Estimates for ideal, clean interfaces

According to ML-estimated r2SCAN+rVV10, Cmcm TlI(111) on R-3 TiNb3O6(10-11) has a work of separation of 0.59 J m⁻².